Approximate values from a learned model for possibly hypothetical materials (not first-principles results).

crystalline CuRh/Al₂O₃ gate stack, interfacial oxygen 4.5 nm⁻² by ML-r2SCAN (remark: a learned potential made the glass; this method failed a lab check) -> Φ_m,eff 5.9 eV
Ac₂Zr₃ (#122) by ML-r2SCAN -> predicted E_g 0.0 eV
Nb₀.₈Hf₀.₂O₂.₄ gate dielectric on Si by ML-r2SCAN with hybrid band edges (remark: a learned potential made the glass; this method failed a lab check) -> ΔE_c (Nb₀.₈Hf₀.₂O₂.₄ relative to Si) 0.3 eV
Sc2WO6 (P42/mnm) by ML-HSE06 -> high-frequency dielectric constant 4.6